Properties predicted by machine learning for known or invented materials:

## SrRh2Se4 (Pnma, #62), neutral rhodium-site vacancy, Rh-rich regime
ML-r²SCAN+rVV10 results
formation energy: 2.43 eV

## La2Pd2Ag (Immm, #71), neutral palladium-site vacancy, Pd-rich regime
ML-DFT-r2SCAN results
formation energy: 1.75 eV

## Ba7Ir12Ti12 (R-3m, #166), neutral iridium-site vacancy, Ir-rich regime
ML-DFT-r2SCAN results
formation energy: 2.43 eV

## MgGeO3 (P63/mmc), neutral Mg vacancy, Mg-rich
ML-DFT-r2SCAN results
formation energy: 9.18 eV